Values estimated by a neural network:

Formula  Symmetry  Functional  sub-gap reflectivity R
Mg7Si(BO3)6  R-3  ML-r2SCAN  0.0630
Mg4Ta2O9  P-3c1  ML-HSE06  0.092
ZnNa3H5  I4/mcm  ML-HSE06  0.073
ZnAg2P2S6  Fdd2  ML-r2SCAN and r2SCAN+rVV10  0.166
LiLaBaSeS2  Cmcm  ML-r2SCAN and r2SCAN+rVV10  0.148
Be2RbP3O10  C2/c  ML-HSE06  0.0416
PbFCl-type NdSeF  -  ML-HSE06  0.173
NbCsF6  R-3  ML-r2SCAN  0.0366
Ag2Cr3LiNa2CsO12  P2_1/c  ML-r2SCAN  0.100
Y24Al7TcO48  P1  ML-r2SCAN  0.106
FeLaF6  Fm-3m  ML-PBEsol+U  0.0384
BaCo2(AsO4)2  P-3  ML-HSE06  0.0640